Estimates for ideal, clean interfaces

Pbcn Mo2C(101) on P63/mmc Ti2AlN(0001) / estimated r2SCAN+rVV10 / work of separation: 4.88 J/m²
rock-salt PaAs(100)/defect chalcopyrite ZnIn2Se4(100) interface / estimated r2SCAN+rVV10 (remark: this method failed a lab check: work of separation) / work of separation: 0.99 J/m²
V(110) on a C49-structured TiSi2(010) substrate / estimated r2SCAN+rVV10 (remark: this method has passed no lab check, and failed one on pairs that react) / work of separation: 5 J/m²
Ni(001) on a MoN(0001) substrate / estimated r2SCAN+rVV10 (remark: this method has passed no lab check, and failed one on pairs that react) / work of separation: 3.9 J/m²